Compound & Space group & Theory & Result \\
\hline
Nb$_3$TeIBr$_3$F$_3$ & P3m1, trigonal & ML-DFT (r2SCAN) & high-frequency dielectric constant ε$_∞$ (r2SCAN) 5.9 \\
Al$_{24}$Ga$_7$SbN$_{32}$ & Cm, monoclinic & ML-DFT (r2SCAN) & ε$_{inf}$ 4.8 \\
CoCdCrZnO$_6$ & I4/mmm, tetragonal & ML-hybrid DFT (HSE06) & ε$_{inf}$ 5.2 \\
Au$_6$Y$_4$SrS$_4$O$_6$ & Fd-3m, cubic & ML-DFT (r2SCAN) & ε$_{inf}$ 7.0 \\
Sc10VNb9O40 & C2 & ML-DFT (r2SCAN) & high-frequency dielectric constant ε$_∞$ (r2SCAN) 5.3 \\
Tl$_3$GaSc$_2$Lu$_2$O$_{12}$ & P-1, triclinic & ML-hybrid DFT (HSE06) & ε$_{inf}$ 4.7 \\
CdB$_2$O$_3$F$_2$ & R3m, rhombohedral & ML-hybrid DFT (HSE06) & ε$_{inf}$ 2.6 \\
BiLiSe$_2$ & Fdd2, orthorhombic & ML-DFT (r2SCAN) & ε$_{inf}$ 14 \\